Neural-network predictions (not calculations).

Compound; Theory; Remark; Hole barrier from the first layer into the second [eV]
AlAs/CdxZn1−xO (x = 0.25) heterojunction, coherently strained to (10−10)-oriented GaN; ML-HSE06 with spin–orbit coupling; this method failed a lab check; 0.36
In0.5Al0.125Ga0.375N0.125Sb0.875/In0.875Al0.125As0.125Sb0.875 heterojunction, coherently strained to (001)-oriented In0.5Al0.125Ga0.375As0.125Sb0.875; ML-HSE06 with spin–orbit coupling; this method failed a lab check; -0.10
ZnSe/Si1−xGex (x = 0.25) heterojunction, coherently strained to (110)-oriented Si0.625Ge0.375; ML-HSE06 with spin–orbit coupling; this method failed a lab check; -0.83
In0.125Al0.6875Ga0.1875N/GaN heterojunction, coherently strained to (0001)-oriented AlN; ML-HSE06 with spin–orbit coupling; this method failed a lab check; -0.36
AlxGa1−xP (x = 0.8125)/In0.5Al0.5As0.625P0.375 heterojunction, coherently strained to (001)-oriented InP; ML-HSE06 with spin–orbit coupling; this method failed a lab check; -0.11
Si1−xGex (x = 0.78125)/Si1−xGex (x = 0.59375) heterojunction, coherently strained to (001)-oriented Si0.4375Ge0.5625; ML-HSE06 with spin–orbit coupling; this method failed a lab check; 0.20
MgS1−xTex (x = 0.25)/Hg0.1875Cd0.3125Mg0.5S0.3125Se0.6875 heterojunction, coherently strained to (001)-oriented Zn0.125Cd0.875Se; ML-HSE06 with spin–orbit coupling; this method failed a lab check; 0.14
In0.5Ga0.5As0.75Sb0.25/In0.1875Al0.3125Ga0.5As0.375Sb0.625 heterojunction, coherently strained to (110)-oriented GaAs; ML-HSE06 with spin–orbit coupling; this method failed a lab check; -0.15
Al0.5625Ga0.4375As0.9375Sb0.0625/Zn0.375Cd0.5Mg0.125Se heterojunction, coherently strained to (001)-oriented In0.25Ga0.75As; ML-HSE06 with spin–orbit coupling; this method failed a lab check; 0.81
Hg0.375Zn0.625S0.9375Se0.0625/AlAs0.875P0.125 on GaAs(001); ML-HSE06 with spin–orbit coupling; this method failed a lab check; -0.54
Si1−xGex (x = 0.4375)/In0.0625Al0.3125Ga0.625As heterojunction, coherently strained to (001)-oriented Bi; ML-HSE06 with spin–orbit coupling; this method failed a lab check; 0.33
In0.375Al0.3125Ga0.3125P/Ge heterojunction, coherently strained to (001)-oriented GaAs; ML-HSE06 with spin–orbit coupling; this method failed a lab check; -1.18
CdS/In0.25Al0.625Ga0.125As heterojunction, coherently strained to (001)-oriented Si; ML-HSE06 with spin–orbit coupling; this method failed a lab check; -1.21
Ge/Si0.84375Ge0.125Sn0.03125 heterojunction, coherently strained to (001)-oriented Ge; ML-HSE06 with spin–orbit coupling; this method failed a lab check; 0.43
HgxCd1−xSe (x = 0.375)/CdxMg1−xSe (x = 0.125) heterojunction, coherently strained to (001)-oriented GaSb; ML-HSE06 with spin–orbit coupling; this method failed a lab check; 0.79
AlxGa1−xP (x = 0.625)/AlP heterojunction, coherently strained to (001)-oriented InP; ML-HSE06 with spin–orbit coupling; this method failed a lab check; 0.22